Approximate values from a learned model for possibly hypothetical materials.

formula	space group	system	theory	result
Tl3SbF12	P-1	(10-1) surface plane, from the bulk band edges	ML-HSE06	E_vac − E_CBM 6.8 eV
NaNbO(As2O7)	P21/c	-	ML-r²SCAN	Debye temperature 378 K
RbKS	Pnma	-	ML-r2SCAN+rVV10	density 2.7 g/cm³
YAl3Pd9RuS	I-42m	-	ML-r²SCAN	ε″ (interband, 3 eV) 13